A fitted model's guesses for known or invented materials (not first-principles results):

ML-r²SCAN+rVV10 with HSE06 band edges run on orthorhombic Ca₂Ge(100)/rhombohedral TlBiS₂(011̄2) stack finished: valence offset (film less substrate) = 0.7 eV
ML-r²SCAN+rVV10 run on tetragonal Hf₃Te₂(001) on top of A-type Nd₂O₃(0001), lattice match 4 (remark: this method failed a lab check) finished: work of separation = 0.4 J/m²
ML-HSE run on FrLiHfF6 [P-1] finished: estimated band gap = 9.0 eV
ML-r²SCAN run on ScNa₂CsSe₃ [P2₁3], (100) surface finished: ionization potential = 4.4 eV